Estimated by a model fitted to DFT

According to surrogate r2SCAN+rVV10, Al-terminated γ-LiAlO2-type LiAlO₂ (101) with a Pt₃Sn (111) overlayer (remark: this method failed a lab check: a work of adhesion's change between two substrates) has a work of separation of 1.26 J/m².

According to surrogate r2SCAN+rVV10, bcc Li (111) on antifluorite Na₂O (111) (remark: this method failed a lab check: work of separation) has a work of separation of 0.75 J/m².

At the surrogate r2SCAN+rVV10 level, hexagonal SrPd₅ (101̄0) on β-BeO₂H₂ (101) (remark: this method failed a lab check: work of separation) shows a work of separation of 0.63 J/m².

According to surrogate r2SCAN+rVV10, cubic NbC (100) on cubic NaCl (100) (remark: this method failed a lab check: work of separation) has a work of separation of 0.37 J/m².

At the surrogate r2SCAN+rVV10 level, spinel-type ZnAl₂O₄ (001) with a RuAl (110) overlayer (remark: this method failed a lab check: a work of adhesion's change between two substrates) shows a work of separation of 1.16 J/m².

According to surrogate r2SCAN+rVV10, hexagonal PtSn (101̄0) on cubic ScPt₃ (110) has a work of separation of 3.35 J/m².

At the surrogate r2SCAN+rVV10 level, Pm-3m Ba3SnO(110) on R-3m AgScO2(0001) (remark: this method failed a lab check: work of separation) shows a work of separation of 2.4 J/m².

According to surrogate r2SCAN+rVV10, rhombohedral AlF₃ (011̄2) on trigonal Rb₂PtC₂ (112̄0) has a work of separation of 0.55 J/m².

According to surrogate r2SCAN+rVV10, fcc Pb (100) on cubic SrTiO₃ (100) (remark: this method failed a lab check: work of separation) has a work of separation of 0.57 J/m².

According to surrogate r2SCAN+rVV10, tetragonal Ir₃Si (101) on monoclinic Nb₆C₅ (111̄) has a work of separation of 4.09 J/m².

At the surrogate r2SCAN+rVV10 level, hexagonal Nb₂GaC (101̄0) on hcp Lu (0001) shows a work of separation of 2.76 J/m².

At the surrogate r2SCAN+rVV10 level, monoclinic CuAl (101̄) on orthorhombic FeP₂ (010) (remark: this method failed a lab check: work of separation) shows a work of separation of 2.26 J/m².

At the surrogate r2SCAN+rVV10 level, tetragonal Ti₅Si₄ (101) on scheelite-type CaZnF₄ (101) (remark: this method failed a lab check: work of separation) shows a work of separation of 1.64 J/m².

At the surrogate r2SCAN+rVV10 level, cubic RhSi (110) on cubic PdCu₃ (110) shows a work of separation of 3.42 J/m².

According to surrogate r2SCAN+rVV10, NaCl-type ThGe (100) on cubic FeCo (110) has a work of separation of 3.15 J/m².

According to surrogate r2SCAN+rVV10, hexagonal FeSn (101̄0) on trigonal SrZn₂P₂ (0001) (remark: this method failed a lab check: work of separation) has a work of separation of 1.12 J/m².

According to surrogate r2SCAN+rVV10, tetragonal FePt (001) on spinel ZnAl₂S₄ (100) (remark: this method failed a lab check: work of separation) has a work of separation of 2.4 J/m².

According to surrogate r2SCAN+rVV10, cubic CoSi₂ (111) on tetragonal SnO₂ (100) (remark: this method failed a lab check: work of separation) has a work of separation of 1.94 J/m².

According to surrogate r2SCAN+rVV10, kagome CoSn (101̄0) on hexagonal Y₅Ge₃ (101̄0) has a work of separation of 2.6 J/m².

According to surrogate r2SCAN+rVV10, TiO₂ (001) (brookite type) with a La (111) overlayer (remark: this method failed a lab check: a work of adhesion's change between two substrates) has a work of separation of 2.14 J/m².

At the surrogate r2SCAN+rVV10 level, β′-TaRu (101) on hcp Os (101̄0) shows a work of separation of 5.95 J/m².

At the surrogate r2SCAN+rVV10 level, SiC (110) (F4̄3m) on perovskite GdGaO₃ (001) shows a work of separation of 3.58 J/m².

According to surrogate r2SCAN+rVV10, P4132 Ta3Al2C(100) on P4/mbm Hf3Si2(100) has a work of separation of 5.12 J/m².

According to surrogate r2SCAN+rVV10, tetragonal FePt (101) on monoclinic As₂Te₃ (001) (remark: this method failed a lab check: work of separation) has a work of separation of 1.68 J/m².